Properties predicted by machine learning for real and hypothetical materials (not first-principles results).

According to ML-r²SCAN+rVV10, a-Zn0.5Ga0.33Sn0.09In0.08O1.295 (remark: a learned potential made the glass) has a formation energy of -1.76 eV atom⁻¹.